Approximate values from a learned model (not first-principles results):

ML-r2SCAN run on ScRhIn (P6_3/mmc) finished: predicted VBM–CBM gap = 0.00 eV